Predictions of a model fitted to DFT:

formula  space group  system  method  remark  result
gallium antimonide/ZnTe0.75Se0.25 heterojunction on InP(001)  -  -  ML-HSE06 + SOC  this method failed a lab check  electron barrier from the first layer into the second 0.2 eV
interface between Ta0.7Y0.3O2.5 and InGaSb2  -  -  ML-r2SCAN with hybrid band edges  a learned potential made the glass; this method failed a lab check  electron barrier 2.3 eV
amorphous B57Si43 oxynitride with 54% N  -  -  ML-r2SCAN+rVV10  a learned potential made the glass  density 2.3 g/cm³
MgNd2O4  P42/ncm  -  ML-r2SCAN+U  -  hole mass 2.8 m_e
ordered Cs0.5K0.5FeBr4  P-1  -  ML-HSE06 hybrid DFT  -  predicted band gap 3.1 eV
Ge2O2Sm  P4/nmm  (001) surface plane  ML-r2SCAN meta-GGA  -  surface energy 0.7 J/m2
SrCuF4  I4/mcm  (001) surface, from the bulk band edges  ML-HSE06 hybrid DFT  -  ionization potential 9.4 eV
BHf20Si12  P2/m  neutral B vacancy (V_B), B-rich growth conditions  ML-r2SCAN meta-GGA  -  formation energy 1.9 eV
zinc gallium selenide (100)/TiPtSn(110) heterojunction, lattice match 2  -  -  ML-r2SCAN+rVV10 with HSE06 band edges  -  valence offset (film less substrate) -0.9 eV
Al2Cu3Sb6Te6  Amm2  -  ML-r2SCAN+rVV10  -  formation energy -0.2 eV/atom
B3C2NSr  Pmma  (010) surface plane  ML-r2SCAN meta-GGA  -  work function 2.1 eV
AgAlTe2  Pmc21  interstitial Te  ML-HSE06 hybrid DFT  further charges may be stable  transition level above valence band (+1/0) 0.2 eV
As3Mn5  I4/mcm  neutral Mn vacancy (V_Mn), Mn-rich growth conditions  ML-r2SCAN meta-GGA  -  formation energy 0.4 eV
AlGa14MnO24  Cmc21  -  ML-r2SCAN meta-GGA  -  electronic permittivity 3.7
AuIn2Li  Fm-3m  (110) surface plane  ML-r2SCAN meta-GGA  -  adsorption energy of OOH by r2SCAN 2.7 eV
Fe3Ir3Pd2  Pmm2  (010) surface plane  an ML model of the study of adsorption in HSE06 (starting from r2SCAN+rVV10's structures)  -  adsorption energy of S by HSE06 -1.8 eV